Crystal & Space group & Method & Small-sphere absorption in water over the 400–700 nm range [μm²/μm³] \\
\hline
Ti5O5Cu & I23 & ML-r2SCAN meta-GGA & 24.0 \\
CuRb2 & #140 & ML-r2SCAN meta-GGA & 48.6 \\